## Ba2YTaO6 in P21/c, O vacancy, in the growth that favours it most
ML-r2SCAN with HSE06 band edges results
remark: further charges may be stable
defect formation energy with EF halfway between the VBM and CBM: -1.35 eV

## Cu2ZnSnS4 in I-4, Mg on Zn's site, in the growth that favours it most
ML-r2SCAN with HSE06 band edges results
remark: further charges may be stable
defect formation energy with EF halfway between the VBM and CBM: 0.10 eV

## K2NaErCl6 in Fm-3m, no. 225, Na on the K site (Na_K), optimal growth conditions for forming the defect
ML-r2SCAN+rVV10 with HSE06 band edges results
remark: further charges may be stable
defect formation energy with EF halfway between the VBM and CBM: 0.36 eV

## RaLa2Al2ZnAg2Te9 in Pm, no. 6, Zn vacancy (V_Zn), optimal growth conditions for forming the defect
ML-r2SCAN with HSE06 band edges results
remark: further charges may be stable
defect formation energy with EF halfway between the VBM and CBM: 0.24 eV